Rough figures, taken from calculations and perturbed at random

Task: estimate the approximate r²SCAN result for diffusion of interstitial Fe in monoclinic zirconium(IV) oxide in P2₁/c, monoclinic (q = 0, unpaired electrons: 2).
Answer: E_mig within the (1 0 0) plane 2.83 eV